crystal; space group; system; theory; remark; result
ZrPd6Al5; Cmmm; (010) surface; ML-r2SCAN meta-GGA; -; work function 4.60 eV
FeHfZr₂ (0 1 0); C2/m; -; ML-r2SCAN meta-GGA; -; surface energy 1.70 J/m²
Ge₃Rh₃Ta (2 1 0); Pnma; -; ML-r2SCAN meta-GGA; -; work function 4.68 eV
MgPd₅ (0 1 0); Cmmm; -; ML-r2SCAN+rVV10; -; surface energy 1.95 J/m²
amorphous Si26As16Se58; -; -; ML-HSE06 hybrid DFT; a learned potential made the glass; estimated gap without tail states 2.71 eV
amorphous Ge27Si17Ga8S48; -; -; ML-r2SCAN+D3; a learned potential made the glass; formation energy -0.32 eV/atom
amorphous Zr₀.₉₆Lu₀.₀₄O₁.₉₈; -; -; ML-r2SCAN+rVV10; a learned potential made the glass; Young's modulus 140 GPa
amorphous Sn₀.₅₅Sc₀.₂₆Al₀.₁₉O₁.₇₇₅; -; -; ML-r2SCAN+rVV10; a learned potential made the glass; formation energy -2.49 eV/atom
amorphous Al₀.₆₅Ge₀.₃₅O₁.₆₇₅; -; -; ML-r2SCAN meta-GGA; a learned potential made the glass; static dielectric constant 8.8
CP₃V₄; P3̄m1; -; ML-r2SCAN meta-GGA; -; estimated band gap 0.00 eV
Br₆Co₂Ni; P4₂/mnm; -; ML-r2SCAN+U and HSE06; -; electronic permittivity 4.18
Au(111) on TiSi(210) (FeB structure); -; -; ML-r2SCAN+rVV10; this method failed a lab check; work of separation 2.51 J/m²
IrO₂(110)/single-layer MoSi₂N₄ contact; -; -; ML-r2SCAN+rVV10; -; unrelaxed work of separation 0.51 J/m²
IrAs3O9; P-1; (001) surface, from the bulk band edges; ML-r2SCAN meta-GGA; -; ionization potential 6.41 eV
amorphous Ta39Ge29Ti23Zr9 oxide; -; -; ML-r2SCAN+rVV10; a learned potential made the glass; Young's modulus 85 GPa
HPbS; P2₁/c; Fe dopant on a H site, in the growth that favours it most; ML-r2SCAN+rVV10 with HSE06 band edges; further charges may be stable; formation energy with Fermi level in mid gap 1.27 eV
CuIrO₄ (1 0 0); I4₁md; -; ML-r2SCAN+rVV10; -; surface energy 1.31 J/m²
amorphous Sb₀.₃Te₀.₂₇Se₀.₁₅S₀.₂₈; -; -; ML-r2SCAN with HSE06's shift; "a learned potential made the glass; this method failed a lab check"; estimated Tauc gap 0.96 eV
In₀.₁₈₇₅Ga₀.₈₁₂₅Sb/In₀.₁₂₅Al₀.₇₅Ga₀.₁₂₅Sb (substrate: In₀.₃₇₅Al₀.₆₂₅As(001)); -; -; ML-HSE06 + SOC; this method failed a lab check; electron barrier from the first layer into the second 0.02 eV
Mg₄PdSn₂ (0 1 0); Cmmm; -; ML-r2SCAN+rVV10; -; surface energy 0.74 J/m²
amorphous Zr₀.₅Hf₀.₃₆Al₀.₁₄O₁.₉₃; -; -; ML-r2SCAN+rVV10; a learned potential made the glass; density 6.75 g/cm³
LaPPt (1 2 0); Pmc2₁; -; ML-r2SCAN+rVV10; -; surface energy 1.29 J/m²
NNa₂O₅Rb₃; P1̄; -; ML-r2SCAN+U+rVV10; -; energy of formation -1.27 eV per atom
CuNbO4; C2/m; -; ML-r2SCAN meta-GGA; -; bulk modulus 140 GPa